1. GeO<sub>12</sub>Rb<sub>2</sub>Te<sub>3</sub> [R-3m, #166]: ML-r2SCAN meta-GGA atomisation energy per atom including spin-orbit effects 3.93 eV atom⁻¹
2. La<sub>2</sub>NiRh<sub>3</sub>Sn<sub>4</sub> [P-4m2, #115]: ML-r2SCAN meta-GGA atomisation energy per atom including spin-orbit effects 4.75 eV atom⁻¹
3. Bi<sub>2</sub>LaNi [Cmmm, #65]: ML-r2SCAN+rVV10 atomisation energy per atom including spin-orbit effects 3.87 eV atom⁻¹
4. Ac<sub>2</sub>Br<sub>2</sub>Si [P-3m1, #164]: ML-r2SCAN+rVV10 atomisation energy per atom including spin-orbit effects 4.61 eV atom⁻¹
5. O<sub>4</sub>SeZn [Pbcn, #60]: ML-r2SCAN meta-GGA atomisation energy per atom including spin-orbit effects 3.54 eV atom⁻¹
6. N<sub>2</sub>SeSnZr<sub>4</sub> [P-6m2, #187]: ML-r2SCAN meta-GGA atomisation energy per atom including spin-orbit effects 6.13 eV atom⁻¹
7. Al<sub>2</sub>CuZr<sub>6</sub> [P-62m, #189]: ML-r2SCAN meta-GGA atomisation energy per atom including spin-orbit effects 5.28 eV atom⁻¹
8. Pd<sub>19</sub>Tl<sub>8</sub>Zr<sub>3</sub> [R-3m, #166]: ML-r2SCAN meta-GGA atomisation energy per atom including spin-orbit effects 3.98 eV atom⁻¹
9. KAuI4 [P21/c]: ML-r2SCAN+rVV10 atomisation energy per atom including spin-orbit effects 2.22 eV atom⁻¹
10. Th2NiPt [Fm-3m]: ML-r2SCAN meta-GGA atomisation energy per atom including spin-orbit effects 5.93 eV atom⁻¹
11. Pt2Ag2Au3 [Cmmm]: ML-r2SCAN meta-GGA atomisation energy per atom including spin-orbit effects 3.84 eV atom⁻¹
12. Au<sub>7</sub>Cu<sub>6</sub>O<sub>3</sub>Th<sub>4</sub> [R-3m, #166]: ML-r2SCAN meta-GGA atomisation energy per atom including spin-orbit effects 5.09 eV atom⁻¹
13. AlAuZn<sub>2</sub> [P1, #1]: ML-r2SCAN+rVV10 atomisation energy per atom including spin-orbit effects 2.91 eV atom⁻¹
14. Sc<sub>6</sub>Te<sub>2</sub>Ti [P-62m, #189]: ML-r2SCAN meta-GGA atomisation energy per atom including spin-orbit effects 4.23 eV atom⁻¹
15. AsKS<sub>5</sub>Sn [Pbam, #55]: ML-r2SCAN+rVV10 atomisation energy per atom including spin-orbit effects 3.40 eV atom⁻¹
16. BaGa<sub>3</sub>La<sub>5</sub> [P4, #75]: ML-r2SCAN meta-GGA atomisation energy per atom including spin-orbit effects 3.69 eV atom⁻¹
17. F<sub>16</sub>PdSn<sub>6</sub> [C2/c, #15]: ML-r2SCAN+rVV10 atomisation energy per atom including spin-orbit effects 4.00 eV atom⁻¹
18. Mn<sub>3</sub>S<sub>2</sub>Te<sub>2</sub> [C2/m, #12]: ML-r2SCAN meta-GGA atomisation energy per atom including spin-orbit effects 3.48 eV atom⁻¹
19. FeTa<sub>3</sub>V [C2/m, #12]: ML-r2SCAN meta-GGA atomisation energy per atom including spin-orbit effects 6.40 eV atom⁻¹
20. CaRhSr [Pnma, #62]: ML-r2SCAN meta-GGA atomisation energy per atom including spin-orbit effects 3.27 eV atom⁻¹
21. Cd<sub>6</sub>V<sub>2</sub>Y [R-3m, #166]: ML-r2SCAN meta-GGA atomisation energy per atom including spin-orbit effects 2.29 eV atom⁻¹
22. Dy<sub>2</sub>Ge<sub>3</sub>HfRu<sub>3</sub> [Amm2, #38]: ML-r2SCAN meta-GGA atomisation energy per atom including spin-orbit effects 5.72 eV atom⁻¹
23. In<sub>2</sub>NiSn<sub>10</sub>Te<sub>13</sub> [P-6m2, #187]: ML-r2SCAN+rVV10 atomisation energy per atom including spin-orbit effects 2.97 eV atom⁻¹
24. Zr4YAl3 [P4/mmm]: ML-r2SCAN meta-GGA atomisation energy per atom including spin-orbit effects 4.99 eV atom⁻¹
25. Ti3NiIr2Zn2B [Amm2]: ML-r2SCAN meta-GGA atomisation energy per atom including spin-orbit effects 5.13 eV atom⁻¹
26. CaCl<sub>6</sub>SmTl [P-31c, #163]: ML-r2SCAN+rVV10 atomisation energy per atom including spin-orbit effects 4.12 eV atom⁻¹
27. As<sub>2</sub>PtSe<sub>6</sub> [R3, #146]: ML-r2SCAN+rVV10 atomisation energy per atom including spin-orbit effects 3.19 eV atom⁻¹
28. LaNi3As2 [Cmmm]: ML-r2SCAN meta-GGA atomisation energy per atom including spin-orbit effects 4.58 eV atom⁻¹
29. CrFe<sub>2</sub>Sb<sub>2</sub>Sc [Pmn2<sub>1</sub>, #31]: ML-r2SCAN meta-GGA atomisation energy per atom including spin-orbit effects 3.84 eV atom⁻¹
30. LiLa4AgO8 [Cmmm]: ML-r2SCAN meta-GGA atomisation energy per atom including spin-orbit effects 5.94 eV atom⁻¹
31. Ba4SnSbO [Cmcm]: ML-r2SCAN+rVV10 atomisation energy per atom including spin-orbit effects 4.11 eV atom⁻¹
32. Ni<sub>3</sub>Pt<sub>4</sub>Zn [I4/mmm, #139]: ML-r2SCAN meta-GGA atomisation energy per atom including spin-orbit effects 4.71 eV atom⁻¹